Estimated by a model fitted to DFT

formula, method, remark, interfacial work of separation [J/m^2]
Pnma Pd3B(110) on P42/ncm AuBr(001), ML-predicted r2SCAN+rVV10, this method failed a lab check: work of separation, 0.7
Cmce KO(111) on Imm2 SrSi6N8(010), ML-predicted r2SCAN+rVV10, -, 0.5
orthorhombic CaAg(001) on hexagonal potassium arsenide (0001), ML-predicted r2SCAN+rVV10, this method failed a lab check: work of separation, 0.6
rhombohedral bismuth(01-12) on hexagonal titanium(10-10), ML-predicted r2SCAN+rVV10, -, 2.4
Pm-3m Sc3InN(111) on P-3m1 TiSe2(0001), ML-predicted r2SCAN+rVV10, -, 2
cubic HoTl(100) on cubic ytterbium(111), ML-predicted r2SCAN+rVV10, -, 2
hexagonal dihafnium sulfide (0001) on hexagonal nickel antimonide (10-10), ML-predicted r2SCAN+rVV10, -, 2.9
face-centered cubic silver(100) on cubic aluminum arsenide (110), ML-predicted r2SCAN+rVV10, this method failed a lab check: work of separation, 1.2
B2 VTc(111) on tetragonal VNi3(112), ML-predicted r2SCAN+rVV10, -, 4.5
orthorhombic antiperovskite Sr3SiO(100) on rhombohedral Ba3W2O9(01-12), ML-predicted r2SCAN+rVV10, -, 0.8
tetragonal niobium arsenide (103) on cubic Laves phase ZrW2(110), ML-predicted r2SCAN+rVV10, -, 3.7
F-43m AlSb(110) on Fd-3m MgRh2O4(110), ML-predicted r2SCAN+rVV10, -, 2.4